Surrogate-model predictions for materials that may not exist (not simulated directly)

1. Cu3NbSe4(110) [P-43m] on Rh(111) [Fm-3m]: ML-r2SCAN+rVV10 (remark: this method failed a lab check) ideal work of separation (W_sep) 1.95 J m-2
2. tetragonal Sc4CoRu (I422), Ru/Co site exchange, charge: 0: ML-DFT (r2SCAN) energy cost of swapping two nearby atoms 0.00 eV